* AgSc2O4 (I-42d): ML-DFT-r2SCAN gap slope with pressure 2 meV/GPa